Rough figures, taken from calculations and perturbed at random.

Here the band offset CBM(In0.8125Al0.1875As0.6875P0.3125) − CBM(In0.5Ga0.5As0.1875P0.375Sb0.4375) for the In0.5Ga0.5As0.1875P0.375Sb0.4375–In0.8125Al0.1875As0.6875P0.3125 heterointerface (substrate: In0.4375Ga0.5625As(001)) is given by approximate HSE06 + spin-orbit coupling as about -0.05 eV.
Evaluating the band offset CBM(In0.8125Al0.1875As0.5625Sb0.4375) − CBM(GaSb) for the GaSb–In0.8125Al0.1875As0.5625Sb0.4375 heterointerface (substrate: GaSb(110)) with approximate HSE06 + spin-orbit coupling gives -0.55 eV.
Based on approximate HSE06 + spin-orbit coupling, the band offset CBM(In0.5625Ga0.4375P) − CBM(In0.375Ga0.625As0.625P0.375) for the In0.375Ga0.625As0.625P0.375–InxGa1−xP (x = 0.5625) heterointerface (substrate: In0.5625Ga0.4375P(001)) is estimated at 0.26 eV.
Note that the approximate HSE06 + spin-orbit coupling band offset CBM(In0.9375Al0.0625Sb) − CBM(In0.75Ga0.25Sb) for the InxGa1−xSb (x = 0.75)–InxAl1−xSb (x = 0.9375) heterointerface (substrate: In0.9375Al0.0625Sb(001)) (remark: a layer has next to no gap) is 0.31 eV.
For In0.5625Al0.4375As0.75Sb0.25/GaSb on InAs(001), we find the approximate HSE06 + spin-orbit coupling band offset CBM(GaSb) − CBM(In0.5625Al0.4375As0.75Sb0.25) to be 0.26 eV.
For In0.375Al0.25Ga0.375As0.5Sb0.5/Al0.9375Ga0.0625As0.0625Sb0.9375 on GaSb(001), the band offset CBM(Al0.9375Ga0.0625As0.0625Sb0.9375) − CBM(In0.375Al0.25Ga0.375As0.5Sb0.5) expected from approximate HSE06 + spin-orbit coupling is 1.1 eV.
Approximate HSE06 + spin-orbit coupling band offset CBM(In0.75Al0.25P) − CBM(GaAs) for the GaAs–InxAl1−xP (x = 0.75) heterointerface (substrate: GaAs(001)): about 0.3 eV.
Based on approximate HSE06 + spin-orbit coupling, the band offset CBM(In0.3125Al0.6875As0.875Sb0.125) − CBM(In0.875Al0.125As) for the InxAl1−xAs (x = 0.875)–In0.3125Al0.6875As0.875Sb0.125 heterointerface (substrate: InP(001)) is estimated at 0.71 eV.
With the approximate HSE06 + spin-orbit coupling functional, the band offset CBM(ZnTe) − CBM(CdSe) for CdSe/ZnTe on GaSb(001) works out to about 1.27 eV.
